According to ML-hybrid DFT (HSE06), V7H4EuO5P [Pna2_1] has an estimated bandgap of 0.52 eV.
At the ML-GW (G0W0@r²SCAN) level, MoPt8Ra8Te7O48 [P312] shows an estimated bandgap of 3.71 eV.
According to ML-hybrid DFT (HSE06), C4H4CaO6 [C2/c] has an estimated bandgap of 6.47 eV.
At the ML-hybrid DFT (HSE06) level, Sr4CuZnW2O12 [P4/m] shows an estimated bandgap of 3.15 eV.
According to ML-hybrid DFT (HSE06), yttrium mercury magnesium telluride (YHgMgTe3) [Cmcm] has an estimated bandgap of 0.47 eV.
According to ML-hybrid DFT (HSE06), gallium titanium tin oxide (Ga2Ti2Sn2O9) [Pbam] has an estimated bandgap of 2.63 eV.
According to ML-hybrid DFT (HSE06), barium indium aluminum oxide (Ba2InAlO5) [Imma] has an estimated bandgap of 3.33 eV.
According to ML-hybrid DFT (HSE06), lutetium zinc oxide (Lu2Zn2O5) [Pca2_1] has an estimated bandgap of 3.42 eV.
At the ML-hybrid DFT (HSE06) level, potassium lithium mercury selenide (KLiHgSe2) [I-4m2] shows an estimated bandgap of 1.45 eV.
At the ML-hybrid DFT (HSE06) level, NaSr6NbLa6O18 [R-3] shows an estimated bandgap of 4.83 eV.
According to ML-hybrid DFT (HSE06), dysprosium scandium molybdenum oxide (DyScMoO6) [P-31c] (remark: 4f levels left out) has an estimated bandgap of 3.74 eV.
According to ML-hybrid DFT (HSE06), InTi7Si8O28 [C2] has an estimated bandgap of 2.13 eV.